Estimated by a model fitted to DFT

Pt3Si (11-1) on top of Na3P (10-10) by surrogate r²SCAN+rVV10 (remark: this method failed a lab check: work of separation) => work per unit area to separate the interface into two free surfaces 1.61 J/m2
TiSb2 (112) on top of SrTl (111) by surrogate r²SCAN+rVV10 => work per unit area to separate the interface into two free surfaces 1.49 J/m2
BeS (111)A on top of RbErS2 (0001) by surrogate r²SCAN+rVV10 => work per unit area to separate the interface into two free surfaces 0.29 J/m2
Be(0001) on BeAl2O4(100) (olivine structure) by surrogate r²SCAN+rVV10 (remark: this method failed a lab check: a work of adhesion's change between two substrates) => reversible work per unit area to separate the interface into two free surfaces 1.76 J/m2
Hf (10-11) on top of AgInSe2 (101) by surrogate r²SCAN+rVV10 (remark: this method failed a lab check: work of separation) => work per unit area to separate the interface into two free surfaces 2.56 J/m2
Fe(110) on Li2CO3(001) (zabuyelite structure) by surrogate r²SCAN+rVV10 (remark: this method failed a lab check: a work of adhesion's change between two substrates) => reversible work per unit area to separate the interface into two free surfaces 0.56 J/m2
Si-terminated Mo3Si (110)–Pt3Sn (111) interface by surrogate r²SCAN+rVV10 (remark: this method has passed no lab check, and failed one on pairs that react) => reversible work per unit area to separate the interface into two free surfaces 3.34 J/m2
Hf (10-10) on top of ScPt3 (100) by surrogate r²SCAN+rVV10 => work per unit area to separate the interface into two free surfaces 5.31 J/m2
PtSe2 (0001) on top of PrB6 (111) by surrogate r²SCAN+rVV10 => work per unit area to separate the interface into two free surfaces 0.63 J/m2
R-3m SrCN2(01-12) on Pbca PdS2(001) by surrogate r²SCAN+rVV10 => work per unit area to separate the interface into two free surfaces 0.42 J/m2
Nb5Si3 (100) on top of CdP2 (010) by surrogate r²SCAN+rVV10 (remark: this method failed a lab check: work of separation) => work per unit area to separate the interface into two free surfaces 2.24 J/m2
TiGe2 (111) on top of TaRu (111) by surrogate r²SCAN+rVV10 => work per unit area to separate the interface into two free surfaces 3.86 J/m2